These calculated values have been blurred a little, so none is exact

- hafnium oxide (HfO2) (Pca21, No. 29), nearest-neighbor Zr_Hf–O_i pair: approximate HSE06 (remark: the host may rearrange around Zr_Hf–O_i(+2)) (+2/0) defect level above the top of the valence band 0.58 eV